Within ML-HSE06, SrMg3O4 (space group Pmmm) is found to have a predicted bandgap of 4.54 eV.